These calculated values have been blurred a little, so none is exact

Q: What does approximate HSE06 give for W_i in the +3 charge state in rutile GeO2 (unpaired electrons: 1)?
A: The migration barrier (along [0 0 1]) is 2.46 eV.

Q: What does approximate r2SCAN give for interstitially diffusing Ru in the +1 charge state in Al2O3 (C2/m) (θ-phase, unpaired electrons: 1)?
A: The activation energy for migration (along [0 1 0]) is 0.79 eV.